Surrogate-model predictions

Task: estimate the surrogate HSE06 result for the first-neighbour pair formed by Cl at a site normally held by N and one Li atom in an interstitial position in orthorhombic Si2N2O.
Answer: binding energy (positive if they attract) (Fermi level at mid-gap) 0.07 eV

Q: What does ML-estimated HSE06 give for a complex of substitutional Mg on the Ga site and Si substituting for O at nearest-neighbour separation in β-Ga2O3 in C2/m?
A: The neutral binding energy is 1.95 eV.

Task: estimate the estimated HSE06 result for C on Ge's site next to Sb on Ge's site in germanium.
Answer: binding energy associated with C_Ge(0) + Sb_Ge(+1) → C_Ge–Sb_Ge(+1) -0.05 eV

Q: What does ML-estimated HSE06 give for the Zn_In substitutional defect directly beside substitutional Fe on the In site in c-In2O3?
A: The binding energy (positive if they attract) (Fe_In(0) + Zn_In(+1) → Fe_In–Zn_In(+1)) is 0.42 eV.

Q: What does ML-HSE06 give for the Bi_Si-Cu_i complex in diamond cubic Si?
A: The binding energy associated with Bi_Si(0) + Cu_i(0) → Bi_Si–Cu_i(0) is 0.31 eV.

Task: estimate the ML-estimated HSE06 result for an interstitial O atom in the first coordination shell of the Be_B substitutional defect in cubic BAs in F-43m.
Answer: binding energy (attraction positive) for Be_B(-1) + O_i(0) + h⁺ → Be_B–O_i(0) 0.31 eV

Task: estimate the ML-predicted HSE06 result for B replacing a W atom next to an extra, interstitial Li atom in 2H-WSe2 in P63/mmc.
Answer: neutral complex dissociation energy 1.94 eV

Q: What does estimated HSE06 give for the B_Hf-Mg_Hf pair in monoclinic HfO2?
A: The binding energy of the -4 complex is -0.4 eV.

Task: estimate the surrogate HSE06 result for the Be_Si-V_Si pair in α-quartz SiO2.
Answer: complex binding energy, Be_Si(0) + v_Si(0) → Be_Si–v_Si(0) 2.36 eV

Task: estimate the ML-estimated HSE06 result for a nearest-neighbor pair of interstitial F and a Zr_Al substitution in α-Al2O3.
Answer: binding energy (positive if they attract) (Fermi level at the valence band's top) 0.04 eV

Task: estimate the ML-predicted HSE06 result for one Cl atom in place of a host O atom as a nearest neighbour of a vacancy left by a missing O atom in α-SnO in P4/nmm.
Answer: binding energy with pair and constituents neutral 0.25 eV

Task: estimate the estimated HSE06 result for the nearest-neighbour configuration of one P atom in place of a host O atom and the Sc_Hf substitutional defect in HfZrO4 in Pc (an ordered alloy).
Answer: pair binding energy (P_O(-1) + Sc_Hf(-1) → P_O–Sc_Hf(-2)) -0.16 eV